At the ML-r2SCAN+rVV10 with HSE06 band edges level, a film of FePd(100) on Bi2Te3(0001) (remark: this method failed a lab check) shows an n-type Schottky barrier height of -0.69 eV.
According to ML-r2SCAN+rVV10, TiN(001) on KCl(001) (rock salt structure) (remark: this method failed a lab check) has a work of separation (WoS) of 0.30 J/m^2.